Estimates from a network trained on simulations for materials that may not exist (not first-principles results):

[ML-r2SCAN+rVV10] monoclinic C14H17NO3 (space group Cc, #9): electron effective mass m* = 8 m_e
[ML-DFT-HSE06] cubic CdCu3O4(100) surface (space group Pm-3n, #223), from the bulk band edges: ionization potential (IP) = 5.2 eV
[ML-HSE06 + spin-orbit coupling] Hg0.25Zn0.625Mg0.125Se/Ge interface (substrate: GaAs(001)) (remark: this method failed a lab check): conduction band offset ΔEc (positive if lower in the first layer) = 0.3 eV
[ML-DFT-r2SCAN] film of Hf3Tl on a-Al2O3 (remark: a learned potential made the glass; this method failed a lab check): effective gate work function φm,eff = 3.8 eV
[ML-r2SCAN+rVV10] cubic Ag2MoO4(110) on top of tetragonal Nb4O5(100) (remark: this method failed a lab check): work of separation W_sep = 3.0 J/m2
[ML-r2SCAN+D4] orthorhombic BaSiN2 (space group Cmce, #64): G = 45 GPa
[ML-r2SCAN+rVV10] monoclinic Tl2ThBr4Cl2 (space group C2/m, #12): electron effective mass m* = 2.1 m_e
[ML-r2SCAN+rVV10 with HSE06 band edges] Mo(110) on YF3(111) (β-YF3 structure): n-type barrier height = 3.6 eV